These calculated values have been blurred a little, so none is exact

crystal  symmetry  system  method  charge-state transition level (2−/−) referenced to the VBM [eV]
monoclinic HfO2  P21/c  In on Hf's site next to Ta on Hf's site  approximate HSE  5.29